Machine-learning estimates, not calculations

crystal & symmetry & system & method & remark & result \\
\hline
ZnTe & F-43m & interstitial helium diffusion, zinc-blende, charge state +2 & ML-HSE & - & migration barrier 0.79 eV \\
GeO2 & P42/mnm & interstitial boron diffusion, rutile, charge state -1 & ML-r²SCAN & - & migration barrier 1.54 eV \\
zinc-blende GaAs & - & (Ga_As–K_i) defect complex & ML-estimated HSE & - & pair binding energy for EF = Ev + Eg/2 (positive means attraction) 0.81 eV \\
ordered Hf0.5Zr0.5O2 & Pc & (As_Hf–Ti_Hf) defect complex, an ordered alloy & estimated HSE & shallow levels aren't counted & transition level ε(1+/1-) measured from the VBM 3.44 eV \\
SiC & F-43m & interstitial tantalum diffusion, 3C, charge state +3 & ML-r²SCAN & - & migration barrier 2.29 eV \\
C & Fd-3m & P on C's site next to interstitial Fe & surrogate HSE & shallow levels aren't counted & transition level ε(1+/0) measured from the VBM 3.35 eV \\
wurtzite AlN & P63mc & (P_N–W_Al) defect complex & estimated HSE & shallow levels aren't counted & transition level ε(1+/0) measured from the VBM 3.86 eV \\
beta-Ga2O3 & C2/m & (Cl_O–Ta_Ga) defect complex & ML-HSE & - & pair binding energy for Cl_O^1+ + Ta_Ga^2+ ⇌ (Cl_O-Ta_Ga)^3+ (positive means attraction) -1.13 eV \\
SnO & P4/nmm & interstitial molybdenum diffusion, tetragonal, charge state +4 & ML-r²SCAN & - & migration barrier 1.2 eV \\
bixbyite In2O3 & Ia-3 & P on In's site next to Zn on In's site & ML-HSE & shallow levels aren't counted & transition level ε(2+/1+) measured from the VBM 0.5 eV \\
Si2N2O & Cmc21 & N on O's site next to Ta on Si's site & surrogate HSE & - & pair binding energy for p-type limit, EF = Ev (positive means attraction) -0.14 eV \\
monoclinic HfO2 & P21/c & interstitial C next to interstitial Fe & ML-estimated HSE & - & pair binding energy for C_i^2+ + Fe_i^2+ ⇌ (C_i-Fe_i)^4+ (positive means attraction) 0.35 eV \\
monoclinic ZrO2 & - & (Cr_i–H_i) defect complex & ML-HSE & - & pair binding energy for n-type limit, EF = Ec (positive means attraction) 0.14 eV \\
MoS2 & P63/mmc & interstitial tantalum diffusion, bulk 2H, charge state +1 & ML-predicted HSE & - & migration barrier 1.49 eV \\
beta-Si3N4 & P63/m & B on Si's site next to interstitial C & surrogate HSE & - & pair binding energy for B_Si^1- + C_i^1+ ⇌ (B_Si-C_i)^0 (positive means attraction) 2.35 eV \\
diamond cubic Si & Fd-3m & interstitial Fe next to interstitial K & ML-estimated HSE & - & pair binding energy for n-type limit, EF = Ec (positive means attraction) 0.19 eV \\